Machine-learned estimates follow: all values approximate what the named method would give, and none is a calculation or measurement. Some random noise has been added.

When Al3Sc(111) bonded to 4H-type SiC(11-20) with 12.1 atoms of H per square nanometre in between (remark: this method failed its lab check) is treated with estimated r2SCAN+rVV10, the work of separation (relaxed, with the impurity staying on whichever surface gives the lower energy) is 0.5 J m-2.
At the estimated r2SCAN+rVV10 level, the work of separation after relaxation for Ta2C(01-11) covered first with C impurities at 7.7e14 cm⁻² and then with Ce(001) (remark: this method has passed no lab check, and failed one on pairs that react) is 3.58 J m-2.
Based on estimated r2SCAN+rVV10, the impurity-modified work of separation for an interface holding 10.7 atoms of H per square nanometre between In(101) and tungsten carbide-type TaN(10-10) (remark: this method has passed no lab check, and failed one on pairs that react) is estimated at about 0.4 J m-2.
Note that the estimated r2SCAN+rVV10 relaxed work of separation for Pt(111) deposited over 0.92 ML of Ti on MgAl2O4(001) (remark: this method failed a lab check: a work of adhesion's change between two substrates) is 0.9 J m-2.
The entry for Ag(111) bonded to B-terminated TaB2(0001) with H at a dose of 8.7e14 cm^-2 in between (remark: not checked against measurements) records the estimated DFT-r2SCAN impurity-modified work of separation as about 1.1 J m-2.
We consider Pt(001) on tetragonal zirconia-type ZrO2(001) with 1.1e15 atoms/cm² of S trapped beneath the film (remark: not checked against measurements), for which the estimated DFT-r2SCAN work of separation after relaxation is 0.19 J m-2.
Using estimated r2SCAN+rVV10, we find that the relaxed adhesion energy (work per area to split the interface, minimized over which surface keeps the impurity) for an interface holding N at 0.62 monolayer coverage between CuZn(110) and Ni2B(101) (remark: this method has passed no lab check, and failed one on pairs that react) is 1.8 J m-2.
Next is the interface between In(101) and Al-terminated AlB2(0001) containing 1/4 ML of F (remark: not checked against measurements), where estimated DFT-r2SCAN puts the relaxed work of adhesion at about 0.53 J m-2.
The estimated DFT-r2SCAN data give the work of separation (relaxed, with the impurity staying on whichever surface gives the lower energy) for the In(101)/Sr-terminated SrVO3(001) interface with 3/4 ML of Mn (remark: not checked against measurements) as about 0.6 J m-2.
Checked the estimated r2SCAN+rVV10 interfacial work of separation (both surfaces relaxed, impurity retained by the one that binds it more strongly) for Rh(111) bonded to Ti-terminated Ti3SiC2(0001) with 3.5 C atoms per square nanometre in between (remark: this method has passed no lab check, and failed one on pairs that react) and got 5.7 J m-2.
In estimated DFT-r2SCAN, the film-substrate work of separation (including relaxation, with the impurity remaining on the surface where it is more stable) associated with an overlayer of Pd(111) on PtCoO2(11-20) with a sheet density of 5.2e14 Cl atoms per cm² at the buried interface (remark: not checked against measurements) is 0.7 J m-2.
Next is In(101)/YF3(010) with 7.2 S atoms per square nanometre between film and substrate (remark: not checked against measurements), where estimated DFT-r2SCAN puts the work of separation (relaxed, with the impurity staying on whichever surface gives the lower energy) at 0.07 J m-2.
We report the estimated DFT-r2SCAN relaxed work of separation (impurity left on the energetically preferred surface) for Ir(111) on ZnAl2O4(001) with an amount of S equivalent to 0.57 ML where the two meet (remark: not checked against measurements) as about 0.1 J m-2.
Evaluating the work of separation (relaxed, with the impurity staying on whichever surface gives the lower energy) for an overlayer of Au(001) on VC(001) with F at 5.3 atoms per nm² at the buried interface (remark: this method has passed no lab check, and failed one on pairs that react) with estimated r2SCAN+rVV10 gives 0.9 J m-2.
As for an interface holding an amount of H equivalent to 1.00 ML between Sr(111) and TiAl-terminated Ti3AlC(001) (remark: this method has passed no lab check, and failed one on pairs that react), the relaxed separation work (lower of the values for leaving the impurity on the film or on the substrate) with estimated r2SCAN+rVV10 comes out at about 1.2 J m-2.
For the Mo(110)/SrO-terminated SrTiO3(001) interface after the addition of Mn impurities at 4.9e14 cm⁻² (remark: not checked against measurements), the work of adhesion (energy per area to part the interface into relaxed surfaces, leaving the impurity where the energy is lower) at the estimated DFT-r2SCAN level of theory is about 1.78 J m-2.
The estimated DFT-r2SCAN prediction for the work of separation (relaxed, with the impurity staying on whichever surface gives the lower energy) of Pd(111) bonded to MgAl2O4(001) with 13.8 atoms of Cl per square nanometre in between (remark: not checked against measurements) is 0.0 J m-2.
